Estimates for ideal, clean interfaces

film of hexagonal MoP(10-10) on monoclinic TaTe2(20-1) by estimated r2SCAN+rVV10 => work of separation 0.56 J m-2
P4/mmm TiAl(001) on I4/mcm Ta2B(211) by estimated r2SCAN+rVV10 => work of separation 4.91 J m-2
film of tetragonal Mo5Si3(110) on trigonal TiTe2(0001) by estimated r2SCAN+rVV10 => work of separation 1.43 J m-2
film of orthorhombic HfGeTe4(010) on cubic Li2S(110) by estimated r2SCAN+rVV10 => work of separation 0.28 J m-2
film of orthorhombic Mo2C(101) on tetragonal CrO2(110) by estimated r2SCAN+rVV10 => work of separation 2.92 J m-2
Fd-3m LaRu2(100) on R-3m CdCN2(01-12) by estimated r2SCAN+rVV10 (remark: this method failed a lab check: work of separation) => work of separation 1.64 J m-2
P-6m2 NbN(10-10) on P42/nmc HfO2(001) by estimated r2SCAN+rVV10 (remark: this method failed a lab check: work of separation) => work of separation 0.8 J m-2
Pm-3m HfRu(100) on Pm-3m HoMg(110) by estimated r2SCAN+rVV10 => work of separation 3.95 J m-2